Approximate values from a learned model for materials that may not exist (not simulated directly)

With ML-DFT (r2SCAN), we obtain for MgIr2Ge (P4/mmm) a plasma frequency of 5.3 eV. With ML-r2SCAN with HSE06 band edges, we obtain for carbon replacing nitrogen in BaSiN2 (Cmce) (in the growth regime where the defect forms most readily) (remark: further charges may be stable) a formation energy with Fermi level in mid gap of 1.1 eV. Calculations on glassy Se-Sb-Ge (11 at.% Sb and 7 at.% Ge, balance Se) with ML-r2SCAN+D3 (remark: a learned potential made the glass) yield a formation energy of 0.0 eV/atom. Calculations on the Hf3In4GaW2N5(1 0 0) surface (Pmm2) with ML-DFT (r2SCAN) yield a work function of 3.9 eV.